Estimates for ideal, clean interfaces

At the ML-r2SCAN+rVV10 level, P-4m2 InGaAs2(100) [zincblende (110)] on Fddd Sc2S3(001) shows a W_sep of 0.52 J/m².
According to ML-r2SCAN+rVV10, YB6 (110) deposited on TaO2 (101) has a W_sep of 2.35 J/m².
At the ML-r2SCAN+rVV10 level, LaRu2 (111) deposited on Cr (100) shows a W_sep of 2.69 J/m².
According to ML-r2SCAN+rVV10, SrCaSn (100) deposited on Na3OCl (100) has a W_sep of 1.24 J/m².
At the ML-r2SCAN+rVV10 level, Ti6O (0001) deposited on LaMg3 (111) shows a W_sep of 2.72 J/m².
According to ML-r2SCAN+rVV10, Mo3Ga (111) deposited on cubic ZrO2 (111) (remark: this method failed a lab check: work of separation) has a W_sep of 1.99 J/m².
According to ML-r2SCAN+rVV10, Cmcm Hf3AlN(001) on Cmcm SrSn(010) has a W_sep of 1.31 J/m².
According to ML-r2SCAN+rVV10, Pm-3m NdHg(111) on P213 CoSi(111) has a W_sep of 3 J/m².
At the ML-r2SCAN+rVV10 level, InN (10-10) deposited on MnTiO3 (01-12) shows a W_sep of 1.41 J/m².
At the ML-r2SCAN+rVV10 level, CoGa (110) deposited on Cs (110) shows a W_sep of 0.93 J/m².
At the ML-r2SCAN+rVV10 level, CdTe (110) deposited on Se (10-10) shows a W_sep of 0.19 J/m².
According to ML-r2SCAN+rVV10, MgPSe3 (0001) deposited on Ta2O5 (100) has a W_sep of 0.3 J/m².
At the ML-r2SCAN+rVV10 level, CrSi2 (10-10) deposited on FeSi (110) shows a W_sep of 4.43 J/m².
At the ML-r2SCAN+rVV10 level, PdTe (10-10) deposited on Cr2AlC (10-10) shows a W_sep of 1.36 J/m².
At the ML-r2SCAN+rVV10 level, TbHg (110) deposited on SrMoO4 (001) (remark: this method failed a lab check: work of separation) shows a W_sep of 1.4 J/m².
At the ML-r2SCAN+rVV10 level, Pm-3m LaPd3(100) on Imm2 Cu2SnTe3(010) shows a W_sep of 1.89 J/m².
According to ML-r2SCAN+rVV10, CaCO3 (0001) deposited on CaF2 (111) has a W_sep of 0.74 J/m².
At the ML-r2SCAN+rVV10 level, Ni (110) deposited on Y2GeO5 (110) (remark: this method failed a lab check: work of separation) shows a W_sep of 1.94 J/m².
At the ML-r2SCAN+rVV10 level, CuAu (001) deposited on Y5Si3 (0001) shows a W_sep of 3.47 J/m².
According to ML-r2SCAN+rVV10, Ir (111) deposited on InTe (100) has a W_sep of 2.01 J/m².
At the ML-r2SCAN+rVV10 level, ScSb (100) deposited on MgSe2 (100) (remark: this method failed a lab check: work of separation) shows a W_sep of 0.48 J/m².
At the ML-r2SCAN+rVV10 level, CrO2 (110) deposited on Ti2O (10-10) shows a W_sep of 5.29 J/m².
According to ML-r2SCAN+rVV10, Lu (10-11) deposited on TiSb2 (112) has a W_sep of 2.55 J/m².
According to ML-r2SCAN+rVV10, Nb(110) on La2SiO5(−101) (X1 oxyorthosilicate structure) (remark: this method failed a lab check: a work of adhesion's change between two substrates) has a W_sep of 1.42 J/m².